A fitted model's guesses for known or invented materials

Crystal  Functional  Grain-boundary segregation free energy ΔG_seg [eV]
titanium containing dissolved yttrium at 600 kelvin  ML-r2SCAN meta-GGA  -0.26